Estimated by a model fitted to DFT

Q: What does surrogate HSE06 hybrid DFT give for the (La$_\text{Hf}$–Ba$_\text{Hf}$) defect complex in monoclinic HfO$_{2}$ (P2$_{1}$/c) (remark: shallow levels aren't counted)?
A: The charge-state transition level (3−/−) referenced to the VBM is 1.86 eV.